A fitted model's guesses for known or invented materials (not simulated directly)

* orthorhombic CaYPdGa (Amm2): ML-r²SCAN elastic stiffness constant C$_{11}$ 76 GPa
* monoclinic RbCS$_2$F (P2$_1$/m): ML-r²SCAN shifted to the HSE06 gap V$_d$ 21
* monoclinic BiTaO$_4$ (bismuth tantalate) (C2/c), (110) surface plane, from the bulk band edges: ML-HSE06 electron affinity χ 2.2 eV
* triclinic YBe$_6$Ga$_4$P$_3$N$_{14}$ (P$\bar{1}$): ML-r²SCAN bandgap (r2SCAN, SOC not included) 3.9 eV
* tetragonal Hf$_2$Hg (I4/mmm): ML-r²SCAN interband imaginary permittivity ε″ at 1 eV 21
* orthorhombic Ba$_5$As$_2$OS (Cmc2$_1$): ML-r²SCAN+rVV10 estimated rate of change of the minimum vertical gap with the natural logarithm of volume 0.9 eV
* triclinic Rb$_7$Pu$_2$I$_2$Br$_{13}$ (P$\bar{1}$): ML-r²SCAN+rVV10 volume per atom 40 Å³ per atom
* Pmn21 Ag3PS4(100) on Fd-3m LiZn(110): ML-r²SCAN+rVV10 closest atomic contact across the interface 2.3 Å